# A fitted model's guesses for known or invented materials (not simulated directly)

Formula; Space group; Functional; Remark; top zone-centre optical mode [1/cm]
orthorhombic La₆ZrSn₂O₁₅; Pbam; ML-DFT-r2SCAN; without LO-TO splitting; 702
MnZrF6; P-1; ML-r2SCAN+U; without LO-TO splitting; 621